orthorhombic La₆Rh₂Ir (Pna2₁) was studied in ML-DFT (r2SCAN), where its interband imaginary permittivity ε″ at 1.5 eV equals 24.9. Within ML-DFT (r2SCAN), amorphous Co92P5C3 (remark: a learned potential made the glass) is found to have a mean bond length ⟨d⟩ of 2.481 Å. monoclinic MgRh₃Ir₂ (C2/m) was studied in ML-DFT (r2SCAN), where its cohesive energy (E_coh) equals 5.61 eV/atom. Within ML-DFT (r2SCAN), YPtCu (P63/mmc) is found to have a B of 111 GPa. Within ML-DFT (r2SCAN), orthorhombic Ca₂NiAg (Cmcm) is found to have a normalized volume derivative of the magnetic moment, (V/M)(dM/dV) of 3.60. triclinic Li₆ZnB₄O₁₀ (P1) was studied in ML-DFT (r2SCAN), where its predicted derivative of the band gap with respect to ln V equals -4.44 eV. Within ML-DFT (r2SCAN), monoclinic Cu₂CdAlSe₃S (Cm) is found to have an elastic modulus c33 of 91 GPa. Within ML-r²SCAN+rVV10 with HSE06 band edges, Cs₂ZrCl₆(110) on top of AlInN₂(100) [wurtzite (11-20)] is found to have a conduction-band offset (Cs₂ZrCl₆ minus AlInN₂) of -0.19 eV. monoclinic Ca₃SiO₅ (Cm) was studied in ML-DFT (r2SCAN), where its volume equals 13.6 Å³ per atom. Within ML-DFT (r2SCAN), Hf4PdAl (C2/m) is found to have a resistivity–mean free path product (ρλ) of 17.3 ×10⁻¹⁶ Ω m². Within ML-DFT (r2SCAN), rhombohedral KTl(SO₄)₂ (R-3) is found to have a mh (∥ ab) of 4.3 m_e. hexagonal MgLa₂Al (P6₃/mmc) was studied in ML-DFT (r2SCAN), where its real part of the dielectric constant at a wavelength of 633 nm equals -5.3.